Machine-learning estimates, not calculations

Task: estimate the ML-r²SCAN+rVV10 result for Ir(111) (Fm3̄m)/SiO₂(001) (I4̄2d) (remark: this method failed a lab check: work of separation).
Answer: work of interfacial separation 1.81 J/m2